Surrogate-model predictions

Cr3Si(111) [Pm-3n]/KCl(110) [Fm-3m] interface; ML-predicted r2SCAN+rVV10 (remark: this method failed a lab check: work of separation); work of separation (WoS): 0.69 J/m^2
Fe(110) on PbF2(110) (fluorite structure); ML-predicted r2SCAN+rVV10 (remark: this method failed a lab check: a work of adhesion's change between two substrates); interfacial cleavage energy: 1.01 J/m^2
LiPb(10-11) [R-3m]/Ir(111) [Fm-3m] interface; ML-predicted r2SCAN+rVV10; work of separation (WoS): 2.82 J/m^2
NdCd(100) [Pm-3m]/SrO(100) [Fm-3m] interface; ML-predicted r2SCAN+rVV10 (remark: this method failed a lab check: work of separation); work of separation (WoS): 1.75 J/m^2
MoC(10-11) [P-6m2]/InI(111) [Cmcm] interface; ML-predicted r2SCAN+rVV10 (remark: this method failed a lab check: work of separation); work of separation (WoS): 1.2 J/m^2
ScPd3(111) [Pm-3m]/NbIr(101) [P4/mmm] interface; ML-predicted r2SCAN+rVV10; work of separation (WoS): 4.24 J/m^2
La2Pd2O5(110) [P42/m]/ZnAl2O4(111) [Fd-3m] interface; ML-predicted r2SCAN+rVV10; work of separation (WoS): 2.96 J/m^2
Ca(001)/Al-terminated γ-LiAlO2-structured LiAlO2(101) interface; ML-predicted r2SCAN+rVV10 (remark: this method failed a lab check: a work of adhesion's change between two substrates); interfacial cleavage energy: 1.92 J/m^2
K(111) [Im-3m]/YIr2(100) [Fd-3m] interface; ML-predicted r2SCAN+rVV10; work of separation (WoS): 1.41 J/m^2
Cu3Al(001) [Pmmn]/TmAu(110) [Pm-3m] interface; ML-predicted r2SCAN+rVV10; work of separation (WoS): 2.68 J/m^2
Cd(0001) on SiO2(100) (rutile structure); ML-predicted r2SCAN+rVV10 (remark: this method failed a lab check: a work of adhesion's change between two substrates); interfacial cleavage energy: 0.35 J/m^2
Ge(100) [Fd-3m]/In2Ge2O7(110) [C2/m] interface; ML-predicted r2SCAN+rVV10; work of separation (WoS): 1.3 J/m^2
FeNi3(110) [Pm-3m]/CsBr(110) [Pm-3m] interface; ML-predicted r2SCAN+rVV10 (remark: this method failed a lab check: work of separation); work of separation (WoS): 0.59 J/m^2
W(110) [Im-3m]/Si2CN4(100) [Aea2] interface; ML-predicted r2SCAN+rVV10 (remark: this method failed a lab check: work of separation); work of separation (WoS): 2.26 J/m^2
TiAl(101) [P4/mmm]/HfN(100) [Fm-3m] interface; ML-predicted r2SCAN+rVV10; work of separation (WoS): 2.4 J/m^2
MgSe(100) [Fm-3m]/BiOF(001) [P4/nmm] interface; ML-predicted r2SCAN+rVV10; work of separation (WoS): 1.13 J/m^2
Cu3Au(100) [Pm-3m]/Cs(100) [Im-3m] interface; ML-predicted r2SCAN+rVV10; work of separation (WoS): 1.13 J/m^2
TaAs(001) [I41md]/ZrSi2(010) [Cmcm] interface; ML-predicted r2SCAN+rVV10; work of separation (WoS): 4.01 J/m^2
Li2O(111) [Fm-3m]/GaN(110) [F-43m] interface; ML-predicted r2SCAN+rVV10; work of separation (WoS): 0.91 J/m^2
MgCu2(111) [Fd-3m]/Nb(110) [Im-3m] interface; ML-predicted r2SCAN+rVV10; work of separation (WoS): 3.47 J/m^2
R-3c Ga2O3(10-11) on R-3c Al2O3(01-12); ML-predicted r2SCAN+rVV10; work of separation (WoS): 1.94 J/m^2
Ru(10-10) [P63/mmc]/HfN(100) [Fm-3m] interface; ML-predicted r2SCAN+rVV10; work of separation (WoS): 3.87 J/m^2
LiTl(111) [Pm-3m]/Sc3InN(111) [Pm-3m] interface; ML-predicted r2SCAN+rVV10; work of separation (WoS): 1.78 J/m^2
CuGaO2(01-12) [R-3m]/GaP(110) [F-43m] interface; ML-predicted r2SCAN+rVV10; work of separation (WoS): 0.51 J/m^2